Q: What does ML-r2SCAN with HSE06 band edges give for a Zn substitutional on Ga (ZnGa) in strontium gallium nitride Sr3Ga2N4 [C2/c, No. 15] (growth conditions most conducive to defect formation) (remark: further charges may be stable)?
A: The formation energy with Fermi level in mid gap is 0.60 eV.